Crystal; Space group; System; Method; Remark; Result
rhombohedral Sc10NiGe7C4; R3m, rhombohedral; -; ML-r²SCAN; without LO-TO splitting; highest-frequency Γ mode without LO–TO splitting 626 1/cm
triclinic RaMg6MnCo3P2O20; P-1, triclinic; -; ML-r2SCAN+U; -; hole effective mass 10.1 mₑ
a-Al0.77Ti0.18P0.05O1.64; -; -; ML-r2SCAN+rVV10; a learned potential made the glass; formation energy -3.20 eV/atom
orthorhombic CrZnSi; Pnma, orthorhombic; (011) face; ML-r²SCAN; -; specific surface energy 1.19 J/m²